# Estimates from a network trained on simulations for materials that may not exist (not simulated directly)

At the ML-r2SCAN+U level, BeP2O5 (space group #31) shows a mean electron mass of 1.0 m_e. According to ML-r²SCAN, barium lithium oxide (BaLi2O4) (space group #88) has a mean electron mass of 1.5 m_e. According to ML-r2SCAN+rVV10, cesium indium iron selenide (Cs2In3FeSe6) (space group #156) has a mean electron mass of 2.1 m_e. According to ML-r2SCAN+rVV10, CsSH (space group P21/m) has a mean electron mass of 0.5 m_e. At the ML-r2SCAN+U+rVV10 level, WCs2I2Br4 (space group #139) shows a mean electron mass of 3 m_e. According to ML-r2SCAN+rVV10, silver scandium aluminum selenide (Ag2ScAlSe4) (space group #82) has a mean electron mass of 0.9 m_e. At the ML-r2SCAN+rVV10 level, SnSi2O5 (space group #128) shows a mean electron mass of 1.0 m_e. At the ML-r2SCAN+rVV10 level, GaSn2O6B (space group #7) shows a mean electron mass of 0.8 m_e. According to ML-r2SCAN+rVV10, chromium sulfide (CrS2) (space group #194) has a mean electron mass of 3 m_e. According to ML-r²SCAN, gadolinium oxide (GdO2) (space group #176) has a mean electron mass of 2.1 m_e. According to ML-r²SCAN, strontium ruthenium hydride (SrRuH8) (space group #107) has a mean electron mass of 1.0 m_e. At the ML-r²SCAN level, LuSbO4 (space group #14) shows a mean electron mass of 0.4 m_e. At the ML-r2SCAN+U level, zinc gadolinium chromium oxide (Zn2GdCr3O8) (space group #166) shows a mean electron mass of 1.1 m_e. According to ML-r2SCAN+rVV10, potassium platinum phosphide (K2PtP2) (space group #63) has a mean electron mass of 0.9 m_e. According to ML-r2SCAN+rVV10, thallium calcium chloride (TlCaCl3) (space group #62) has a mean electron mass of 0.8 m_e. At the ML-r2SCAN+rVV10 level, BaSn4Te5 (space group Immm) shows a mean electron mass of 0.18 m_e. At the ML-r2SCAN+rVV10 level, AgSc2O6P (space group #33) shows a mean electron mass of 0.8 m_e. At the ML-r²SCAN level, Er2Na2B2SeO10 (space group #14) shows a mean electron mass of 0.9 m_e. According to ML-r2SCAN+rVV10, potassium lanthanum yttrium selenide (K3LaY2Se6) (space group #164) has a mean electron mass of 0.6 m_e. According to ML-r2SCAN+rVV10, Ba8AsSb3Br4 (space group #166) has a mean electron mass of 0.4 m_e. At the ML-r2SCAN+rVV10 level, Ca8As2S5 (space group #36) shows a mean electron mass of 0.5 m_e. At the ML-r²SCAN level, Ca3K2Si3O10 (space group #2) shows a mean electron mass of 0.5 m_e. At the ML-r²SCAN level, LiPO2F2 (space group #8) shows a mean electron mass of 0.7 m_e. According to ML-r²SCAN, yttrium silver aluminum sulfide (Y2Ag3AlS6) (space group #12) has a mean electron mass of 0.5 m_e.